## amorphous B56Mg44 oxynitride with 15% N
ML-r²SCAN+rVV10 results
remark: a learned potential made the glass
Young's modulus: 87 GPa

## amorphous B29Fe33Ni38
ML-r2SCAN results
remark: a learned potential made the glass; the modulus is about 15% above a fully relaxed glass's
Young's modulus: 170 GPa

## amorphous Mg38Al37Sr25 oxide
ML-r²SCAN+rVV10 results
remark: a learned potential made the glass
Young's modulus: 95 GPa

## a-MgBO$_{x}$N$_{y}$ (Mg:B = 58:42, O:N = 71:29)
ML-r²SCAN+rVV10 results
remark: a learned potential made the glass
Young's modulus: 104 GPa

## amorphous Ge44N23Si21H12 at 2.887 g/cm³
ML-r²SCAN+rVV10 results
remark: a learned potential made the glass
Young's modulus: 163 GPa

## a-Ge$_{0.06}$As$_{0.06}$Sb$_{0.22}$Te$_{0.66}$
ML-r²SCAN+rVV10 results
remark: a learned potential made the glass
Young's modulus: 20.9 GPa

## a-As$_{0.13}$S$_{0.87}$
ML-r²SCAN+rVV10 results
remark: a learned potential made the glass
Young's modulus: 10.6 GPa

## a-Al$_{0.82}$Na$_{0.1}$Ta$_{0.08}$O$_{1.48}$
ML-r²SCAN+rVV10 results
remark: a learned potential made the glass
Young's modulus: 136 GPa